| Compound | Space group | Functional | E_form [eV/atom] |
|---|---|---|---|
| LaYIr2GeSi | P3m1, trigonal | ML-r2SCAN meta-GGA | -1.0 |
| Be2NbCo2CuIr3Os | P4/mmm, tetragonal | ML-r2SCAN meta-GGA | -0.3 |